ML estimates for known or invented materials (not simulated directly)

Calculations on Co(0001) bonded to wurtzite-structured ZnO(10−10) with ML-r2SCAN+rVV10 with HSE06 band edges yield an n-type barrier height of 0.14 eV.